Surrogate-model predictions

ML-estimated r2SCAN+rVV10 gives orthorhombic SrSn (001) on orthorhombic SrCaSi (001) (remark: this method failed a lab check: work of separation) a work of separation per unit area of 0.92 J/m2.
ML-estimated r2SCAN+rVV10 gives cubic ZrC (100) on orthorhombic NiSi (001) a work of separation per unit area of 3.04 J/m2.
ML-estimated r2SCAN+rVV10 gives cubic Ir$_{3}$Ge$_{7}$ (110) on cubic Mg$_{2}$Si (110) (remark: this method failed a lab check: work of separation) a work of separation per unit area of 1.84 J/m2.
ML-estimated r2SCAN+rVV10 predicts that tetragonal TiAl (110) on monoclinic BiSe$_{2}$ (100) (remark: this method failed a lab check: work of separation) has a work of separation per unit area of 2.29 J/m2.
ML-estimated r2SCAN+rVV10 predicts that P63mc Ru7B3(11-20) on P63/mmc Ti2GaN(0001) has a work of separation per unit area of 5.88 J/m2.
ML-estimated r2SCAN+rVV10 gives P63/m Nb3S4(10-10) on P2/c ScTaO4(010) (remark: this method failed a lab check: work of separation) a work of separation per unit area of 1.15 J/m2.
ML-estimated r2SCAN+rVV10 gives orthorhombic AuSn$_{4}$ (010) on rhombohedral PtCoO$_{2}$ (11-20) a work of separation per unit area of 1.91 J/m2.
ML-estimated r2SCAN+rVV10 predicts that I4/mmm Hf3Te2(001) on Pa-3 FeS2(100) (remark: this method failed a lab check: work of separation) has a work of separation per unit area of 0.79 J/m2.
ML-estimated r2SCAN+rVV10 predicts that trigonal Ni$_{2}$In$_{3}$ (10-10) on rhombohedral RbPrSe$_{2}$ (0001) (remark: this method failed a lab check: work of separation) has a work of separation per unit area of 0.5 J/m2.
ML-estimated r2SCAN+rVV10 predicts that cubic HoTl (111) on trigonal Pr$_{2}$O$_{2}$Se (0001) (remark: this method failed a lab check: work of separation) has a work of separation per unit area of 1.32 J/m2.
ML-estimated r2SCAN+rVV10 predicts that tetragonal MoO$_{2}$ (101) on hexagonal Zr (10-11) has a work of separation per unit area of 4.32 J/m2.
ML-estimated r2SCAN+rVV10 predicts that the interface between Sc (0001) and Mo-ended Mo$_{3}$Si (110) (A15 type) (remark: this method has passed no lab check, and failed one on pairs that react) has an interface separation energy of 4.05 J/m2.
ML-estimated r2SCAN+rVV10 gives hexagonal Ho (10-10) on cubic TiTc (100) a work of separation per unit area of 4.06 J/m2.
ML-estimated r2SCAN+rVV10 gives cubic LaMg (111) on hexagonal NbAu$_{2}$ (10-10) a work of separation per unit area of 3.7 J/m2.
ML-estimated r2SCAN+rVV10 predicts that orthorhombic Co$_{2}$Si (101) on hexagonal NdGa$_{2}$ (0001) has a work of separation per unit area of 3.67 J/m2.
ML-estimated r2SCAN+rVV10 predicts that cubic Ag (110) on cubic Al (100) has a work of separation per unit area of 2.09 J/m2.